Surrogate-model predictions

ML-estimated HSE06 gives the W-Al pair (W_Zr–Al_Zr) in baddeleyite (ZrO2) (remark: shallow levels aren't counted) a trap level Et − Ev (0/-) of 3.8 eV.